Machine-learning estimates for possibly hypothetical materials

* In2ZnGeN4 (Cmm2, No. 35): ML-r²SCAN predicted Eg (direct) 0.64 eV
* InBi3S7 (C2221, No. 20): ML-r²SCAN predicted Eg (direct) 0.78 eV
* K4CaAl3CuTe9 (P-1): ML-HSE predicted Eg (direct) 1.08 eV
* GaMnAgF6 (P321, No. 150): ML-HSE predicted Eg (direct) 3.96 eV
* RbHClF (Ima2, No. 46): ML-HSE06+D3 predicted Eg (direct) 7.04 eV
* C15H13ClN4O (P-1): ML-r²SCAN+rVV10 predicted Eg (direct) 3.09 eV
* VWNa5Se8 (C2, No. 5): ML-r²SCAN predicted Eg (direct) 1.02 eV
* N12H11ClO4S (P-1, No. 2): ML-r²SCAN+rVV10 predicted Eg (direct) 4.14 eV
* TiMgAg2Te4 (Pc, No. 7): ML-HSE predicted Eg (direct) 1.67 eV
* Sb3O4F (P2/c, No. 13): ML-r²SCAN predicted Eg (direct) 3.26 eV
* K6MgS4O16 (P21/c, No. 14): ML-HSE predicted Eg (direct) 7.23 eV
* ordered GaTe0.375S0.625 (R3m, No. 160): ML-r²SCAN predicted Eg (direct) 0.97 eV
* sodium gadolinium double tungstate (C2/c, No. 15): ML-HSE predicted Eg (direct) 5.28 eV
* YLa2O3ClF2 (P-3m1, No. 164): ML-r²SCAN+rVV10 predicted Eg (direct) 4.86 eV
* YScGeO5 (P21/c, No. 14): ML-r²SCAN predicted Eg (direct) 4.58 eV
* CeY3S6 (R-3, No. 148): ML-HSE predicted Eg (direct) 2.86 eV